Approximate values: calculated results with some random noise added.

We consider substitutional P on Si site 1 of plane 3, with 4 Si nearest neighbors, in sample 3 of an amorphous Pt0.50Si0.50 contact to Si, for which the approximate r2SCAN (Ansatz, on VASP's structure) segregation energy relative to the bulk is about -0.88 eV.
Q: What is the approximate HSE06+SOC segregation energy relative to the bulk for an amorphous Ti0.33(Si,Ge)0.67 contact to Si0.5Ge0.5 (sample 2) with one Ge atom in the film (site 1, coordinated to 1 Ti and 4 Ge) replaced by As? A: about -1.1 eV.
The approximate r2SCAN (VASP, relaxed, k points: 4, spin orbit: False) value of the segregation energy relative to the bulk for Ga for Si in plane 4 (site 1, with 4 Si as neighbours) at a contact of amorphous Ti0.50Si0.50 on Si, sample 11 is -0.93 eV.
The approximate r2SCAN (Ansatz, unrelaxed) prediction for the segregation energy relative to the bulk of sample 1 of silicon contacted by amorphous Ti0.50Si0.50 with the Si atom at site 1 of plane 1 (adjacent to 2 Ti and 4 Si) replaced by Se is about -1.1 eV.
If you need the segregation energy relative to the bulk for sample 6 of the a-Ti0.50(Si,Ge)0.50/Si0.5Ge0.5 contact stack with P in place of Si in the amorphous layer (site 9, coordination shell of 4 Ti, 1 Ge and 1 Si), approximate r2SCAN (VASP, relaxed, force limit: 0.01) gives -1.38 eV.
What does approximate r2SCAN (Ansatz, unrelaxed) give for the segregation energy relative to the bulk of sample 19 of silicon contacted by amorphous Ti0.50Si0.50 with the Si atom at site 4 of plane 2 (adjacent to 1 Ti and 4 Si) replaced by In? -1.06 eV.
The value we adopt for the approximate r2SCAN (VASP, unrelaxed, k points: 4) segregation energy relative to the bulk of Ga for Si in plane 4 (site 1, with 4 Si as neighbours) at a contact of amorphous Ti0.33Si0.67 on Si, sample 1 is about -0.14 eV.
Next is B for Si in plane 5 (site 1, with 4 Si as neighbours) at a contact of amorphous Ti0.50Si0.50 on Si, sample 3, where approximate r2SCAN (VASP, relaxed) puts the segregation energy relative to the bulk at -0.8 eV.
Next is wide sample 3 of the a-Ti0.50(Si,Ge)0.50/Si0.5Ge0.5 interface with the Ge atom at film site 15 replaced by Ga (coordination shell of 6 Ti, 1 Ge and 1 Si), where approximate HSE06+SOC puts the segregation energy relative to the bulk at -0.51 eV.
For the segregation energy relative to the bulk of substitutional Sb on Ge site 3 of plane 4, with 1 Ge and 3 Si nearest neighbors, in sample 4 of an amorphous Ti0.50(Si,Ge)0.50 contact to Si0.5Ge0.5, approximate HSE06+SOC yields about -0.38 eV.
The value we adopt for the approximate HSE06 (Ansatz, unrelaxed) segregation energy relative to the bulk of Sb for Si in plane 3 (site 4, with 4 Si as neighbours) at a contact of amorphous Ti0.50Si0.50 on Si, sample 14 is about -0.52 eV.
Method: approximate r2SCAN (VASP, relaxed, spin orbit: False); property: segregation energy relative to the bulk; structure: sample 11 of silicon contacted by amorphous Ti0.50Si0.50 with the Si atom at site 4 of plane 2 (adjacent to 3 Ti and 2 Si) replaced by In; value: -1.88 eV.
Evaluating the segregation energy relative to the bulk for B for Si in plane 2 (site 2, with 1 Ti and 3 Si as neighbours) at a contact of amorphous Ti0.50Si0.50 on Si, sample 16 with approximate r2SCAN (VASP, relaxed, k points: 4) gives about -0.43 eV.
With the approximate HSE06 (VASP, unrelaxed) functional, the segregation energy relative to the bulk for substitutional As on Si site 1 of plane 1, with 4 Si nearest neighbors, in sample 1 of an amorphous Pt0.50Si0.50 contact to Si works out to about -1.05 eV.
In this work, the segregation energy relative to the bulk for substitutional S on Si site 1 of plane 2, with 4 Si nearest neighbors, in sample 14 of an amorphous Ti0.50Si0.50 contact to Si at the approximate HSE06+SOC level is about -2.43 eV.
Using approximate r2SCAN (VASP, unrelaxed), we find that the segregation energy relative to the bulk for Ga for Si in plane 4 (site 1, with 1 Ge and 3 Si as neighbours) at a contact of amorphous Ti0.33(Si,Ge)0.67 on Si0.5Ge0.5, sample 2 is 0.01 eV.
Method: approximate r2SCAN (VASP, relaxed, force limit: 0.01); property: segregation energy relative to the bulk; structure: P replacing Ge at site 4 of an amorphous Ti0.33(Si,Ge)0.67 film in contact with Si0.5Ge0.5 (sample 4, coordination: 2 Ti, 3 Ge, 1 Si); value: about -0.6 eV.
